Estimates from a network trained on simulations for real and hypothetical materials (not calculations):

We ran ML-r2SCAN meta-GGA on NiHgRhAu5 (space group Imm2) and found that its P(E_F) is -21 %.